compound	method	remark	estimated electronic band gap ignoring tail states [eV]
amorphous S54Ge31Si15	ML-DFT-HSE06	a learned potential made the glass	2.5